Output of a DFT surrogate for possibly hypothetical materials (not first-principles results).

Calculations on Y2Li3Rh2 [C2/m] with ML-r²SCAN yield a v_l of 4.16 km/s. With ML-r²SCAN, we obtain for Y2ScNiSn7 [I4mm] a v_l of 3.89 km/s. Calculations on Na2UO4 [Cmmm] with ML-r²SCAN yield a v_l of 4.02 km/s. Calculations on C₅H₁₁KO₈Bi [P2₁] with ML-r2SCAN+rVV10 yield a v_l of 3.65 km/s. Calculations on Sc₃IrPdGa₃Ge [P-6] with ML-r²SCAN yield a v_l of 5.00 km/s. With ML-r²SCAN, we obtain for PrRhAl2 [R-3m] a v_l of 5.07 km/s. With ML-r2SCAN+rVV10, we obtain for PtSbSe [Pmn2₁] a v_l of 3.84 km/s. With ML-r2SCAN+U, we obtain for NiPtTaTi6 [P42nm] a v_l of 5.34 km/s.